A fitted model's guesses for materials that may not exist (not simulated directly).

We ran ML-r2SCAN+rVV10 on orthorhombic Ho₂PoS₂ [Immm, orthorhombic] and found that its K0 is 54 GPa.

We ran ML-r2SCAN+rVV10 on a film of strontium metaantimonate (10-12) on CaIn₂P₂(0001), lattice match 3 (remark: this method failed a lab check) and found that its W_sep is 1.6 J/m^2.